# Properties predicted by machine learning for known or invented materials (not calculations)

At the ML-HSE06 with spin-orbit coupling where it matters, over all directions level, RbAl7S2N6 (Ima2) (carriers: electrons) shows a conduction-band effective mass of 0.5 m_0.